{"compound": "selenium (Se)", "space_group": "P3₁21", "system": "interstitial Li (Liᵢ), in the growth regime where the defect forms most readily", "method": "ML-r2SCAN+rVV10 with HSE06 band edges", "remark": "further charges may be stable", "energy of defect formation with the Fermi level at the gap centre [eV]": 1.1}
{"compound": "BaMgO₂", "space_group": "P3₁21", "system": "O self-interstitial (Oᵢ), in the growth regime where the defect forms most readily", "method": "ML-r2SCAN with HSE06 band edges", "remark": "further charges may be stable", "energy of defect formation with the Fermi level at the gap centre [eV]": 1.2}
{"compound": "Sr₅Ge₃O₁₁", "space_group": "P1̄", "system": "Ge self-interstitial (Geᵢ), in the growth regime where the defect forms most readily", "method": "ML-r2SCAN with HSE06 band edges", "remark": "further charges may be stable", "energy of defect formation with the Fermi level at the gap centre [eV]": 2.4}
{"compound": "Be2Sn2AsP3", "space_group": "C2", "system": "interstitial O", "method": "an ML model of the study of a defect (r2SCAN, against HSE06's band edges)", "remark": "further charges may be stable", "formation energy of the defect with the Fermi level at mid-gap, under growth conditions that favour it [eV]": 3.3}
{"compound": "BaSn(PO4)2", "space_group": "C2/m", "system": "Na on Ba's site, in the growth that favours it most", "method": "ML-r2SCAN with HSE06 band edges", "remark": "further charges may be stable", "energy of defect formation with the Fermi level at the gap centre [eV]": 0.2}
{"compound": "NaReSiO₆", "space_group": "P312", "system": "Na self-interstitial (Naᵢ), in the growth regime where the defect forms most readily", "method": "ML-r2SCAN with HSE06 band edges", "remark": "further charges may be stable", "energy of defect formation with the Fermi level at the gap centre [eV]": -0.2}
{"compound": "lanthanum aluminate (LaAlO₃)", "space_group": "Cmcm", "system": "F atom occupying an O lattice site (F_O), in the growth regime where the defect forms most readily", "method": "ML-r2SCAN with HSE06 band edges", "remark": "further charges may be stable", "energy of defect formation with the Fermi level at the gap centre [eV]": -0.7}
{"compound": "scandium vanadate (ScVO₄)", "space_group": "P2₁/c", "system": "Si atom occupying a vanadium lattice site (Si_V), in the growth regime where the defect forms most readily", "method": "ML-r2SCAN with HSE06 band edges", "remark": "further charges may be stable", "energy of defect formation with the Fermi level at the gap centre [eV]": 0.8}
{"compound": "GeSi₂As₃", "space_group": "C2/m", "system": "O atom occupying an As lattice site (O_As), in the growth regime where the defect forms most readily", "method": "ML-r2SCAN+rVV10 with HSE06 band edges", "remark": "further charges may be stable", "energy of defect formation with the Fermi level at the gap centre [eV]": 2.7}
{"compound": "boron disulfide (BS₂)", "space_group": "P2₁/c", "system": "interstitial H (Hᵢ), in the growth regime where the defect forms most readily", "method": "ML-r2SCAN+rVV10 with HSE06 band edges", "remark": "further charges may be stable", "energy of defect formation with the Fermi level at the gap centre [eV]": 1.7}
{"compound": "AlGaAs2", "space_group": "I-42d", "system": "Ga on Al's site, in the growth that favours it most", "method": "ML-r2SCAN+rVV10 with HSE06 band edges", "remark": "further charges may be stable", "energy of defect formation with the Fermi level at the gap centre [eV]": 0.0}
{"compound": "YAgSe₂", "space_group": "P2₁2₁2₁", "system": "F atom occupying a Se lattice site (F_Se), in the growth regime where the defect forms most readily", "method": "ML-r2SCAN with HSE06 band edges", "remark": "further charges may be stable", "energy of defect formation with the Fermi level at the gap centre [eV]": 1.7}
{"compound": "AgScSe₂", "space_group": "P3̄m1", "system": "Gd atom occupying an Ag lattice site (Gd_Ag), in the growth regime where the defect forms most readily", "method": "ML-r2SCAN with HSE06 band edges", "remark": "further charges may be stable", "energy of defect formation with the Fermi level at the gap centre [eV]": 1.2}
{"compound": "iron tetraphosphide (FeP₄)", "space_group": "P2₁/c", "system": "O atom occupying a P lattice site (O_P), in the growth regime where the defect forms most readily", "method": "ML-r2SCAN with HSE06 band edges", "remark": "further charges may be stable", "energy of defect formation with the Fermi level at the gap centre [eV]": 2.2}
{"compound": "silicon (Si)", "space_group": "P6₃/mmc", "system": "Te on a lattice site (Te_Si), in the growth regime where the defect forms most readily", "method": "ML-r2SCAN with HSE06 band edges", "remark": "further charges may be stable", "energy of defect formation with the Fermi level at the gap centre [eV]": 2.2}
{"compound": "MnSe₄", "space_group": "P1̄", "system": "Sb atom occupying a Se lattice site (Sb_Se), in the growth regime where the defect forms most readily", "method": "ML-r2SCAN with HSE06 band edges", "remark": "further charges may be stable", "energy of defect formation with the Fermi level at the gap centre [eV]": 1.2}